Calculated results with some random noise added

Task: estimate the approximate HSE result for S on O's site next to interstitial F in monoclinic HfO2 (P21/c) (remark: S_O–F_i(+5) can rearrange into a lower defect; the host may rearrange around S_O–F_i(+5); S_O–F_i(+5) may not be converged; S_O–F_i(+3) can rearrange into a lower defect; S_O–F_i can rearrange into a lower defect; the host may rearrange around S_O–F_i(+3)).
Answer: transition level above valence band (+5/+3) 1.54 eV